Compound & Symmetry & System & Method & Remark & Result \\
\hline
Ti3Au on amorphous SiO2 & - & - & ML-r²SCAN & a learned potential made the glass; this method failed a lab check & effective workfunction Φ_eff 3.9 eV \\
Mo2 O5 Si1 & R-3 & - & ML-r²SCAN & - & αV/3 at 300 K 3 ppm/°C \\
CuP2Se & Pbca & F on Se's site, in the growth that favours it most & ML-r²SCAN+rVV10 with HSE06 band edges & further charges may be stable & E_form (EF at midgap) 1.4 eV \\
amorphous Mg0.7Nb0.3O1.45 gate dielectric on monolayer MoS2 & - & - & ML-r²SCAN with hybrid band edges & a learned potential made the glass; this method failed a lab check & CBO (barrier for electrons) 2.3 eV \\
Ta4CoSi & P4/mbm & (100) surface & ML-r²SCAN & - & work function Φ 4.3 eV \\
At1 P1 Sr2 & R-3m & - & ML-r²SCAN+rVV10 & - & hole effective mass mh* 3.1 mₑ \\
Ir2 Pd1 Se2 & Ibam & - & ML-HSE06 & - & predicted E_gap 0.0 eV \\
Y5In9Cu2Te5 & P1 & (1-12) surface & ML-r²SCAN & - & work function Φ 3.9 eV \\